Estimates for ideal, clean interfaces

When molybdenum (110) on disilicon dinitride oxide (010) is calculated with ML-estimated r²SCAN+rVV10 (remark: this method failed its lab check), the work of separation is 2.68 J/m².

We ran ML-estimated r²SCAN+rVV10 on tetragonal TaRu (101) grown on monoclinic gallium(III) selenide (010) (remark: this method failed a lab check: work of separation) and found that its work of separation is 2.15 J/m².

We ran ML-estimated r²SCAN+rVV10 on cubic ruthenium aluminide (100) grown on tetragonal lanthanum oxychloride (001) (remark: this method failed a lab check: work of separation) and found that its work of separation is 1.16 J/m².

When molybdenum (110) on corundum-type indium oxide (01−12) is calculated with ML-estimated r²SCAN+rVV10 (remark: this method failed a lab check: a work of adhesion's change between two substrates), the work of separation is 3.04 J/m².

We ran ML-estimated r²SCAN+rVV10 on cubic calcium (111) grown on orthorhombic strontium carbonate (001) (remark: this method failed a lab check: work of separation) and found that its work of separation is 0.68 J/m².

When Cu3Au-type VIr3 (100) grown on orthorhombic bismuth metasilicate (100) is calculated with ML-estimated r²SCAN+rVV10 (remark: this method failed a lab check: work of separation), the work of separation is 3.68 J/m².

We ran ML-estimated r²SCAN+rVV10 on AgMg (110) on titanium nitride (110) (remark: this method has passed no lab check, and failed one on pairs that react) and found that its work of separation is 2.18 J/m².

We ran ML-estimated r²SCAN+rVV10 on P6/mmm YGa2(10-11) on Pm-3m KZnF3(110) (remark: this method failed a lab check: work of separation) and found that its work of separation is 1.29 J/m².

We ran ML-estimated r²SCAN+rVV10 on ε-Ni3N (0001) grown on B2 TmTl (111) and found that its work of separation is 3.29 J/m².

We ran ML-estimated r²SCAN+rVV10 on cubic niobium nitride (100) grown on tetragonal CdZnTe2 (001) [zincblende (100)] (remark: this method failed a lab check: work of separation) and found that its work of separation is 0.95 J/m².

We ran ML-estimated r²SCAN+rVV10 on P4/nmm ZrSiS(001) on Pnma Cr3C(001) and found that its work of separation is 2.69 J/m².

When rhombohedral magnesium titanate (0001) grown on spinel zinc chromite (100) is calculated with ML-estimated r²SCAN+rVV10, the work of separation is 2.17 J/m².

We ran ML-estimated r²SCAN+rVV10 on P63/mmc Zr(0001) on Fd-3m Ti2C(110) and found that its work of separation is 4.35 J/m².

We ran ML-estimated r²SCAN+rVV10 on P6322 Ni3N(10-11) on Pnma GeSe(100) (remark: this method failed a lab check: work of separation) and found that its work of separation is 2.63 J/m².

We ran ML-estimated r²SCAN+rVV10 on R-3m YOF(0001) on R-3m Ca2PI(0001) and found that its work of separation is 0.11 J/m².

When rhodium (001) on V-terminated vanadium diboride (0001) is calculated with ML-estimated r²SCAN+rVV10 (remark: this method has passed no lab check, and failed one on pairs that react), the work of separation is 6.68 J/m².

When tetragonal titanium aluminide (101) grown on triclinic Nb2Se9 (010) is calculated with ML-estimated r²SCAN+rVV10 (remark: this method failed a lab check: work of separation), the work of separation is 2.2 J/m².

We ran ML-estimated r²SCAN+rVV10 on Fm-3m Ag(111) on Fd-3m LaNi2(111) and found that its work of separation is 2.12 J/m².

We ran ML-estimated r²SCAN+rVV10 on Pm-3m SmRh(100) on Pnma SrNbO3(101) and found that its work of separation is 3.09 J/m².

When hexagonal carbon (0001) grown on rhombohedral yttrium oxyfluoride (0001) is calculated with ML-estimated r²SCAN+rVV10 (remark: this method failed a lab check: work of separation), the work of separation is 0.28 J/m².

When monoclinic Pt3Si (11-1) grown on orthorhombic dicalcium silicate (110) is calculated with ML-estimated r²SCAN+rVV10 (remark: this method failed a lab check: work of separation), the work of separation is 0.65 J/m².

When Cu3Au-type VIr3 (111) grown on face-centered cubic gold (100) is calculated with ML-estimated r²SCAN+rVV10, the work of separation is 3.29 J/m².

We ran ML-estimated r²SCAN+rVV10 on hexagonal magnesium (10-11) grown on tetragonal zirconium silicon sulfide (001) and found that its work of separation is 0.97 J/m².

When P-AuBr (001) grown on hexagonal InGaO3 (11-20) is calculated with ML-estimated r²SCAN+rVV10, the work of separation is 0.3 J/m².

We ran ML-estimated r²SCAN+rVV10 on trigonal tantalum hemicarbide (01-11) grown on NaCl-type thorium monophosphide (100) and found that its work of separation is 2.19 J/m².

When tetragonal ditantalum boride (101) grown on orthorhombic BaAg2 (011) is calculated with ML-estimated r²SCAN+rVV10, the work of separation is 1.96 J/m².

When Pm-3m SrTl(110) on P-3m1 Nd2O2Se(0001) is calculated with ML-estimated r²SCAN+rVV10 (remark: this method failed a lab check: work of separation), the work of separation is 0.77 J/m².

When Cmcm CaTi2O4(001) on Im-3m V(110) is calculated with ML-estimated r²SCAN+rVV10, the work of separation is 3.06 J/m².

When rhombohedral bismuth (01-12) grown on trirutile zinc antimonate (100) is calculated with ML-estimated r²SCAN+rVV10 (remark: this method failed a lab check: work of separation), the work of separation is 0.75 J/m².

When Ga(010) on LiCl(110) (rock salt structure) is calculated with ML-estimated r²SCAN+rVV10 (remark: this method failed a lab check: a work of adhesion's change between two substrates), the work of separation is 0.29 J/m².

We ran ML-estimated r²SCAN+rVV10 on cubic niobium-tin (111) grown on face-centered cubic lead (111) and found that its work of separation is 2.16 J/m².

When tetragonal copper indium diselenide (101) grown on cubic TiPtGe (110) is calculated with ML-estimated r²SCAN+rVV10, the work of separation is 1.8 J/m².